Estimated by a model fitted to DFT

* m-zirconium oxide, barium–sodium complex (Ba$_{Zr}$–Na$_{Zr}$): ML-HSE06 hybrid DFT binding energy (positive if they attract) (Ba_Zr(-2) + Na_Zr(-1) → Ba_Zr–Na_Zr(-3)) 1.18 eV
* zinc-blende InP (F-43m), Se on P's site next to interstitial F: surrogate HSE06 hybrid DFT binding energy (positive if they attract) (Fermi level at mid-gap) 0.43 eV
* cubic gallium monoarsenide, zinc–manganese complex (Zn$_{Ga}$–Mn$_{i}$): surrogate HSE06 hybrid DFT (remark: shallow levels aren't counted) transition level above valence band (0/-1) 1.23 eV
* 4H-carborundum, magnesium–nitrogen complex (Mg$_{Si}$–N$_{Si}$): surrogate HSE06 hybrid DFT (remark: shallow levels aren't counted) transition level below conduction band (-1/-2) 0.18 eV
* monoclinic gallia, nickel–sulfur complex (Ni$_{Ga}$–S$_{O}$): surrogate HSE06 hybrid DFT (remark: shallow levels aren't counted) transition level above valence band (+1/-1) 2.2 eV
* aluminium nitride (AlN) (P6$_{3}$mc), lutetium hopping between interstitial positions, wurtzite, q=+3: ML-r2SCAN meta-GGA migration barrier 1.57 eV
* c-elemental silicon, silver–carbon complex (Ag$_{Si}$–C$_{Si}$): ML-predicted HSE06 hybrid DFT binding energy (positive if they attract) (Ag_Si(-1) + C_Si(0) → Ag_Si–C_Si(-1)) 0.91 eV
* hafnium dioxide (HfO$_{2}$) (Pca2$_{1}$), zirconium–fluorine complex (Zr$_{Hf}$–F$_{i}$): ML-estimated HSE06 hybrid DFT binding energy (positive if they attract) (between neutral defects) 0 eV
* wurtzite gallium mononitride (P6$_{3}$mc), gallium–gallium complex (Ga$_{i}$–Ga$_{i}$): ML-estimated HSE06 hybrid DFT binding energy (positive if they attract) (Ga_i(+1) + Ga_i(+1) → Ga_i–Ga_i(+2)) 0.58 eV
* calcium difluoride (CaF$_{2}$) (Fm$\bar{3}$m), gallium–hydrogen complex (Ga$_{Ca}$–H$_{i}$): ML-estimated HSE06 hybrid DFT (remark: shallow levels aren't counted) transition level above valence band (+2/0) 4.89 eV
* HfZrO4 (Pc), Si on Hf's site next to interstitial O, an ordered alloy: ML-predicted HSE06 hybrid DFT binding energy (positive if they attract) (Si_Hf(0) + O_i(+2) → Si_Hf–O_i(+2)) 1.25 eV
* HfSiO4 (I41/amd), In on Si's site next to Sn on Hf's site: ML-HSE06 hybrid DFT (remark: shallow levels aren't counted) transition level below conduction band (0/-1) 6.4 eV
* alpha-quartz silicon(IV) oxide, arsenic–copper complex (As$_{Si}$–Cu$_{i}$): ML-predicted HSE06 hybrid DFT binding energy (positive if they attract) (As_Si(0) + Cu_i(+1) → As_Si–Cu_i(+1)) 0.97 eV
* C (Fd-3m), Ga on C's site next to Mn on C's site: ML-HSE06 hybrid DFT (remark: shallow levels aren't counted) transition level above valence band (+1/0) 2.37 eV
* zinc-blende ZnS (F-43m), F on S's site next to Lu on Zn's site: ML-predicted HSE06 hybrid DFT binding energy (positive if they attract) (F_S(+1) + Lu_Zn(+1) → F_S–Lu_Zn(+2)) 0.02 eV
* rhombohedral LaAlO3 (R-3c), La on O's site next to S on O's site: ML-estimated HSE06 hybrid DFT binding energy (positive if they attract) (La_O(+3) + S_O(0) → La_O–S_O(+3)) 0.84 eV
* CuAu-type In$_{0.5}$Ga$_{0.5}$As, carbon–tin complex (C$_{In}$–Sn$_{Ga}$), alloy in an ordered configuration: surrogate HSE06 hybrid DFT binding energy (positive if they attract) (C_In(+1) + Sn_Ga(+1) → C_In–Sn_Ga(+2)) -0.1 eV
* diamond-cubic germanium, lanthanum–tin complex (La$_{Ge}$–Sn$_{Ge}$): ML-predicted HSE06 hybrid DFT binding energy (positive if they attract) (La_Ge(-1) + Sn_Ge(0) → La_Ge–Sn_Ge(-1)) -0.1 eV
* zircon-type ZrSiO$_{4}$, carbon–potassium complex (C$_{Si}$–K$_{Zr}$): ML-predicted HSE06 hybrid DFT binding energy (positive if they attract) (C_Si(0) + K_Zr(-1) → C_Si–K_Zr(-1)) 1.44 eV
* alpha-SnO (P4/nmm), Ag on Sn's site next to Al on Sn's site: estimated HSE06 hybrid DFT binding energy (positive if they attract) (Fermi level at mid-gap) 0.34 eV
* wurtzite zinc monoxide (P6$_{3}$mc), indium–zinc complex (In$_{Zn}$–Zn$_{i}$): ML-predicted HSE06 hybrid DFT binding energy (positive if they attract) (In_Zn(+1) + Zn_i(+2) → In_Zn–Zn_i(+3)) -1.12 eV
* θ-Al2O3 (C2/m), In on Al's site next to Sn on Al's site: estimated HSE06 hybrid DFT (remark: shallow levels aren't counted) transition level above valence band (+1/-1) 5.05 eV
* bixbyite indium sesquioxide, sodium–copper complex (Na$_{In}$–Cu$_{i}$): estimated HSE06 hybrid DFT (remark: shallow levels aren't counted) transition level above valence band (+2/+1) 0.04 eV
* zinc-blende Si$_{0.5}$Ge$_{0.5}$ (F$\bar{4}$3m), complex formed by a magnesium-on-germanium substitution and the vanadium interstitial, alloy in an ordered configuration: ML-estimated HSE06 hybrid DFT binding energy (positive if they attract) (Mg_Ge(-2) + vanadium_i(+1) → Mg_Ge–vanadium_i(-1)) 1.17 eV
* magnesium monoxide (MgO) (Fm$\bar{3}$m), strontium–nickel complex (Sr$_{Mg}$–Ni$_{i}$): ML-predicted HSE06 hybrid DFT binding energy (positive if they attract) (Sr_Mg(0) + Ni_i(+2) → Sr_Mg–Ni_i(+2)) 0.15 eV
* disilicon dinitride oxide (Si$_{2}$N$_{2}$O) (Cmc2$_{1}$), indium–antimony complex (In$_{Si}$–Sb$_{Si}$): estimated HSE06 hybrid DFT binding energy (positive if they attract) (In_Si(0) + Sb_Si(+1) → In_Si–Sb_Si(+1)) 0.24 eV
* anatase titanium(IV) oxide (I4$_{1}$/amd), chlorine–nickel complex (Cl$_{O}$–Ni$_{i}$): surrogate HSE06 hybrid DFT (remark: shallow levels aren't counted) transition level above valence band (+3/+2) 2.35 eV
* β-Si3N4 (P63/m), Si on N's site next to Sn on Si's site: ML-HSE06 hybrid DFT binding energy (positive if they attract) (between neutral defects) 1.7 eV
* h-BN (P63/mmc), P on B's site next to interstitial Cu: ML-HSE06 hybrid DFT binding energy (positive if they attract) (P_B(0) + Cu_i(-1) → P_B–Cu_i(-1)) 2.68 eV
* zinc monoselenide (ZnSe) (F$\bar{4}$3m), tantalum hopping between interstitial positions, zinc-blende, q=+1: ML-predicted HSE06 hybrid DFT migration barrier 1.2 eV